crystal & space group & case & method & remark & result \\
\hline
(100) Tl3Mn2CrS6 surface & C2/m & - & ML-DFT-r2SCAN & - & surface energy γ 0.27 J/m² \\
(10-2) HgBe7Te8 surface & P2_1/m & from the bulk band edges & ML-DFT-r2SCAN & - & valence band maximum below the vacuum level 5.08 eV \\
AgAl8Te2 & P321 & - & ML-DFT-r2SCAN & - & estimated band gap 0.00 eV \\
a-SiO2/a-HfO2 (oxide layer: 50% In + 50% Sr) & - & - & ML-DFT-r2SCAN & a learned potential made the glass; this method failed a lab check; the HfO2 is largely crystalline & threshold voltage shift -0.776 V \\